# A fitted model's guesses for known or invented materials (not simulated directly)

Compound; Space group; Theory; Position of the strongest infrared absorption band [cm-1]
Ra4Sb2Se; I-42d; ML-r2SCAN+rVV10 and r2SCAN; 87
Zn3ScN3; P63/mcm; ML-DFT-r2SCAN; 342
NaSnAs; P63mc; ML-r2SCAN+rVV10 and r2SCAN; 179
triclinic rubidium samarium yttrium oxide (Rb5Sm2Y3O10); P-1, no. 2; ML-DFT-r2SCAN; 239
triclinic magnesium cesium chloride (MgCsCl6); P-1, no. 2; ML-r2SCAN+U and HSE06; 301
rhombohedral NbSI; R3m, no. 160; ML-r2SCAN+rVV10 and HSE06; 275
tetragonal SrCu2(GaO3)2; I-42m, no. 121; ML-r2SCAN and HSE06; 570
tetragonal K5La4Si4O16Br; I-4, no. 82; ML-DFT-r2SCAN; 916
orthorhombic lutetium zirconium oxide (Lu2Zr2O7); Amm2, no. 38; ML-DFT-r2SCAN; 328
orthorhombic Al8CON6; Pmn2_1, no. 31; ML-DFT-r2SCAN; 674
hexagonal sodium manganese selenide (Na6MnSe4); P6_3mc, no. 186; ML-r2SCAN+rVV10 and HSE06; 177
tetragonal CoSbO4; I4_1md, no. 109; ML-r2SCAN+U and HSE06; 516
Tl3Sb3Rh2F24; P21/m; ML-DFT-r2SCAN; 580
cubic magnesium chromium selenide (MgCr2Se4); Fd-3m, no. 227; ML-r2SCAN and HSE06; 266
monoclinic barium gallium fluoride (BaGa2F8); C2, no. 5; ML-r2SCAN+U and HSE06; 499
orthorhombic copper gold scandium sulfide (CuAuSc2S4); Fmm2, no. 42; ML-DFT-r2SCAN; 254
orthorhombic ordered HfBBr1.2Cl0.8O5; C222_1, no. 20; ML-r2SCAN+U and HSE06; 1137
Rb6CuTi2O8; P-1; ML-r2SCAN and HSE06; 687
KTl2AuO2; Pnnm; ML-r2SCAN and HSE06; 398
CuV(PO4)2; P21/m; ML-r2SCAN and HSE06; 942
tetragonal Nb6FeSn7Pt5Au; I-42d, no. 122; ML-DFT-r2SCAN; 213
rhombohedral bismuth iron telluride (BiFeTe3); R3c, no. 161; ML-PBEsol+U; 122
monoclinic Ag3(PF6)Cl2; C2, no. 5; ML-DFT-r2SCAN; 874
monoclinic yttrium gallium oxide (Y15GaO24); C2, no. 5; ML-DFT-r2SCAN; 329
monoclinic GeOSe; P2_1/c, no. 14; ML-r2SCAN+rVV10 and r2SCAN; 783
hexagonal KCa(CO3)F (potassium calcium carbonate fluoride); P-6m2, no. 187; ML-DFT-r2SCAN; 1447
monoclinic CuSe3O8; P2_1/c, no. 14; ML-DFT-r2SCAN; 719
La6ZnSn2S14; P3; ML-DFT-r2SCAN; 186
monoclinic nickel manganese oxide (Ni2Mn3O8); C2/m, no. 12; ML-DFT-r2SCAN; 482
triclinic C14H14N4O4; P-1, no. 2; ML-r2SCAN+rVV10 and r2SCAN; 2221
triclinic thallium titanium oxide (Tl2Ti4O9); P-1, no. 2; ML-DFT-r2SCAN; 468
triclinic Cs2TiGe6O15; P-1, no. 2; ML-DFT-r2SCAN; 702